# Surrogate-model predictions for real and hypothetical materials

According to ML-HSE06 with spin–orbit coupling, the In0.6875Al0.0625Ga0.25As/CdS heterojunction on a (001) InP substrate (remark: this method failed a lab check) has a valence band offset of In0.6875Al0.0625Ga0.25As with respect to CdS of 1.4 eV.

At the ML-HSE06 with spin–orbit coupling level, the Si0.78125Ge0.21875/Si0.71875Ge0.1875Sn0.09375 heterojunction on a (001) Si substrate (remark: this method failed a lab check) shows a valence band offset of Si0.78125Ge0.21875 with respect to Si0.71875Ge0.1875Sn0.09375 of -0.3 eV.

At the ML-HSE06 with spin–orbit coupling level, the ZnS0.125Te0.875/InAs0.625P0.375 heterojunction on a (001) In0.5Al0.5As0.5625P0.4375 substrate (remark: this method failed a lab check) shows a valence band offset of ZnS0.125Te0.875 with respect to InAs0.625P0.375 of 0.1 eV.

According to ML-HSE06 with spin–orbit coupling, InAs/In0.0625Al0.1875Ga0.75Sb on GaSb(110) (remark: this method failed a lab check) has a valence band offset of InAs with respect to In0.0625Al0.1875Ga0.75Sb of -0.6 eV.

At the ML-HSE06 with spin–orbit coupling level, the In0.75Al0.25As0.125P0.875/In0.5Al0.4375Ga0.0625As heterojunction on a (001) InP substrate (remark: this method failed a lab check) shows a valence band offset of In0.75Al0.25As0.125P0.875 with respect to In0.5Al0.4375Ga0.0625As of -0.2 eV.

At the ML-HSE06 with spin–orbit coupling level, the ZnSe0.5Te0.5/In0.25Ga0.75As heterojunction on a (001) InP substrate (remark: this method failed a lab check) shows a valence band offset of ZnSe0.5Te0.5 with respect to In0.25Ga0.75As of -0.5 eV.

According to ML-HSE06 with spin–orbit coupling, the In0.375Ga0.625As/In0.125Al0.875As0.8125Sb0.1875 heterojunction on a (001) GaAs0.375Sb0.625 substrate (remark: this method failed a lab check) has a valence band offset of In0.375Ga0.625As with respect to In0.125Al0.875As0.8125Sb0.1875 of 0.2 eV.

At the ML-HSE06 with spin–orbit coupling level, the Hg0.5Cd0.5Te/MgSe0.3125Te0.6875 heterojunction on a (001) CdTe substrate (remark: this method failed a lab check) shows a valence band offset of Hg0.5Cd0.5Te with respect to MgSe0.3125Te0.6875 of 0.9 eV.

At the ML-HSE06 with spin–orbit coupling level, In0.875Ga0.125P/GaP on InP(001) (remark: this method failed a lab check) shows a valence band offset of In0.875Ga0.125P with respect to GaP of -0.4 eV.

According to ML-HSE06 with spin–orbit coupling, the In0.0625Al0.9375Sb/In0.3125Al0.1875Ga0.5As0.4375Sb0.5625 heterojunction on a (001) InAs substrate (remark: this method failed a lab check) has a valence band offset of In0.0625Al0.9375Sb with respect to In0.3125Al0.1875Ga0.5As0.4375Sb0.5625 of -0.1 eV.

According to ML-HSE06 with spin–orbit coupling, the In0.25Al0.125Ga0.625As/Si0.25Ge0.75 heterojunction on a (001) Si0.75Ge0.25 substrate (remark: this method failed a lab check) has a valence band offset of In0.25Al0.125Ga0.625As with respect to Si0.25Ge0.75 of -0.3 eV.

At the ML-HSE06 with spin–orbit coupling level, the Si0.90625Ge0.09375/Si0.625Ge0.375 heterojunction on a (001) Si0.0625Ge0.9375 substrate (remark: this method failed a lab check) shows a valence band offset of Si0.90625Ge0.09375 with respect to Si0.625Ge0.375 of -0.1 eV.